Machine-learning estimates, not calculations

Formula & Functional & Work of separation [J/m²] \\
\hline
Pm-3m PrMg(100) on Pm-3n Nb$_3$Sn(111) & ML-predicted r²SCAN+rVV10 & 2.6 \\
Cmce Ga(100) on Pbcn W$_2$C(010) & ML-predicted r²SCAN+rVV10 & 3.45 \\